Surrogate-model predictions

With ML-predicted r²SCAN+rVV10, we obtain for P21/c MoO2(010) on Pm-3m ScAl3(111) a work of separation of 2.72 J/m².
With ML-predicted r²SCAN+rVV10, we obtain for a tetragonal BaTiO3 (110)/tetragonal Cu2ZnGeSe4 (001) stack a work of separation of 0.69 J/m².
With ML-predicted r²SCAN+rVV10, we obtain for a hexagonal WS2 (0001)/cubic KBr (100) stack a work of separation of 0.22 J/m².
Calculations on a rhombohedral AlF3 (10-11)/rhombohedral B (10-11) stack with ML-predicted r²SCAN+rVV10 yield a work of separation of 2.3 J/m².
With ML-predicted r²SCAN+rVV10, we obtain for Rh (001) bonded to AlPO4 (10−12) (remark: this method failed a lab check: a work of adhesion's change between two substrates) a work of separation of 0.98 J/m².
With ML-predicted r²SCAN+rVV10, we obtain for a β-WP2 (010)/L12 CuAu3 (111) stack a work of separation of 1.76 J/m².
With ML-predicted r²SCAN+rVV10, we obtain for Pm-3m TiRe(111) on Pm-3m Ni3Si(111) a work of separation of 4.39 J/m².
Calculations on a cubic BaNbO3 (100)/orthorhombic BiInO3 (110) stack with ML-predicted r²SCAN+rVV10 (remark: this method failed a lab check: work of separation) yield a work of separation of 2.09 J/m².
Calculations on C2/m Nb2Se(001) on C2/m HgCdO2(11-1) with ML-predicted r²SCAN+rVV10 (remark: this method failed a lab check: work of separation) yield a work of separation of 1.19 J/m².
Calculations on Pc Ag2ZnSiS4(010) on P63/mmc LiO(10-10) with ML-predicted r²SCAN+rVV10 yield a work of separation of 0.29 J/m².
With ML-predicted r²SCAN+rVV10, we obtain for P-3m1 TiTe2(0001) on I-42d CuGaSe2(101) (remark: this method failed a lab check: work of separation) a work of separation of 0.28 J/m².
With ML-predicted r²SCAN+rVV10, we obtain for a cubic YPt3 (111)/trigonal MgAl2C2 (0001) stack (remark: this method failed a lab check: work of separation) a work of separation of 2.4 J/m².
With ML-predicted r²SCAN+rVV10, we obtain for a tetragonal MoO2 (100)/cubic NaCl (100) stack (remark: this method failed a lab check: work of separation) a work of separation of 0.25 J/m².
With ML-predicted r²SCAN+rVV10, we obtain for a monoclinic SrGa4O7 (110)/hexagonal LaSeF (10-14) stack a work of separation of 1.35 J/m².
With ML-predicted r²SCAN+rVV10, we obtain for a cubic NiMnSb (100)/cubic InSb (100) stack (remark: this method failed a lab check: work of separation) a work of separation of 1.9 J/m².
Calculations on Im-3m Cs(110) on I41/amd Sn(101) with ML-predicted r²SCAN+rVV10 yield a work of separation of 0.77 J/m².
With ML-predicted r²SCAN+rVV10, we obtain for a tetragonal Zr5Te4 (100)/trigonal BaMg2P2 (0001) stack (remark: this method failed a lab check: work of separation) a work of separation of 0.42 J/m².
Calculations on an aragonite-type LaBO3 (100)/rhombohedral MgTiO3 (01-12) stack with ML-predicted r²SCAN+rVV10 yield a work of separation of 1.31 J/m².
Calculations on a δ-NbN (100)/tetragonal BaHI (001) stack with ML-predicted r²SCAN+rVV10 (remark: this method failed a lab check: work of separation) yield a work of separation of 0.36 J/m².
Calculations on a cubic LaPd3 (100)/fcc Au (111) stack with ML-predicted r²SCAN+rVV10 yield a work of separation of 2.67 J/m².
Calculations on V (110) bonded to C54-type TiSi2 (001) with ML-predicted r²SCAN+rVV10 (remark: this method has passed no lab check, and failed one on pairs that react) yield a work of separation of 4.94 J/m².
With ML-predicted r²SCAN+rVV10, we obtain for an α2-Ti3Al (10-10)/hexagonal Ru (0001) stack a work of separation of 5.15 J/m².
Calculations on Fm-3m ScS(100) on Pm-3m NiAl(110) with ML-predicted r²SCAN+rVV10 yield a work of separation of 1.46 J/m².
Calculations on In (101) bonded to Li2SiO3 (100) with ML-predicted r²SCAN+rVV10 (remark: this method failed a lab check: a work of adhesion's change between two substrates) yield a work of separation of 0.3 J/m².
Calculations on a fcc Co (111)/tetragonal ZrSiSe (001) stack with ML-predicted r²SCAN+rVV10 yield a work of separation of 1.44 J/m².
Calculations on Fm-3m Al(100) on P63/mmc SrAgP(10-12) with ML-predicted r²SCAN+rVV10 (remark: this method failed a lab check: work of separation) yield a work of separation of 1.39 J/m².
Calculations on a cubic Ni3Ge (111)/tetragonal TiAl (101) stack with ML-predicted r²SCAN+rVV10 yield a work of separation of 4.01 J/m².
Calculations on a rhombohedral Pd20Te7 (01-12)/cubic YP (100) stack with ML-predicted r²SCAN+rVV10 yield a work of separation of 1.73 J/m².
With ML-predicted r²SCAN+rVV10, we obtain for I4/mmm Pt2Si(101) on I4/mcm Zr2Ni(101) a work of separation of 3.72 J/m².
Calculations on a cubic CoSi (100)/cubic CsAu (110) stack with ML-predicted r²SCAN+rVV10 (remark: this method failed a lab check: work of separation) yield a work of separation of 1.06 J/m².
With ML-predicted r²SCAN+rVV10, we obtain for Rh(001) on Hf-ended HfB2(0001) (aluminium diboride structure) (remark: this method has passed no lab check, and failed one on pairs that react) a work of separation of 6.61 J/m².
Calculations on a hexagonal Zr (10-11)/rhombohedral Bi2Te3 (0001) stack with ML-predicted r²SCAN+rVV10 (remark: this method failed a lab check: work of separation) yield a work of separation of 2.38 J/m².